# Estimates from a network trained on simulations

ML-r2SCAN+rVV10 predicts that AuCu3-type TmIn₃ (100) on top of orthorhombic Ni₂Ge (001) (remark: this method failed a lab check) has a work of separation of 2.88 J/m².
ML-r2SCAN gives rhombohedral Pd₆VNb(112̄6) surface in R3̄m a work function of 4.59 eV.
ML-r2SCAN predicts that orthorhombic GaSn₃O in Cmcm has a phonon-limited resistivity at 300 K of 40.2 μΩ cm.
ML-r2SCAN gives RhPd3Ge2 in Pmc21 an estimated band gap of 0.00 eV.
ML-r2SCAN+rVV10 predicts that SiBCAs in C2 has a shear modulus of 145 GPa.
ML-r2SCAN+U predicts that monoclinic NiLi₂SiO₄ in Pc (remark: without LO-TO splitting) has a highest zone-center phonon of 934 cm⁻¹.
ML-r2SCAN+D3 predicts that amorphous Se-Ge-Si (5 at.% Ge and 5 at.% Si, balance Se) (remark: a learned potential made the glass) has an estimated gap without tail states of 1.72 eV.
ML-r2SCAN+rVV10 with HSE06 band edges gives cubic CuCl (100) on a hexagonal ZnO (112̄0) substrate a valence offset (film less substrate) of 1.46 eV.
ML-r2SCAN, from the Fermi surface predicts that monoclinic AuTa₅Zr₂Sr₃O₁₆ in C2/m has a mean plasma frequency of 1.94 eV.
ML-r2SCAN with HSE06 band edges predicts that Mo3Os on InGaAs2(110) (remark: this method failed a lab check) has an electron barrier of -0.15 eV.
ML-r2SCAN with HSE06's shift gives amorphous Hf-doped TiO₂ (13 cation % Hf) (remark: a learned potential made the glass; this method failed a lab check) an estimated Tauc gap of 4.04 eV.
ML-r2SCAN+U predicts that rhombohedral PtNi₃Mg₃O₈ in R3̄m (T/K = 300) has an isotopically pure lattice thermal conductivity of 13.9 W/(m K).